Values estimated by a neural network for real and hypothetical materials (not simulated directly):

We ran ML-HSE06 on ZnSiP2 in P-4m2 and found that its estimated energy gap is 1.27 eV.